Estimates, from a fitted model

For each compound: ML-estimated high-frequency dielectric constant; ML-estimated coefficient of thermal conductivity [W/(m K)]
PbZr0.55Ti0.45O3 (lead zirconium titanium oxide) 5.8 1.6
Pb1.83Mg1.29Nb0.71O6.39 (lead magnesium niobium oxide) 4.9 1.7
Bi2ZnO4 (bismuth zinc oxide) 5.2 1.6
Zn7Pb3O15 (zinc lead oxide) 5.0 4.4
GaSnF5 2.6 1.3
RbIn2I7 (rubidium indium iodide) 4.1 0.37
tetragonal Bi0.13Y0.87VO4 (bismuth yttrium vanadium oxide) (space group I41/amd) 4.1 6.7
Fe0.5In1.5O3 (iron indium oxide) 4.5 9
Gd1.85La0.15CuO4 (gadolinium lanthanum copper oxide) 5.9 6.1
Gd2CoIrO6 (gadolinium cobalt iridium oxide) 6.6 3.6
NaCrV2O7 (sodium chromium vanadium oxide) 4.0 3.0
Cr2SnO4 (chromium tin oxide) 5.6 3.6
SnAs2Se6 10 1.3
rhombohedral Sr2Mg2Fe12O22 (strontium magnesium iron oxide) (space group R-3m) 4.9 5.0
SeO 4.5 3.7
Mg0.47Fe0.53O (magnesium iron oxide) 3.9 7.7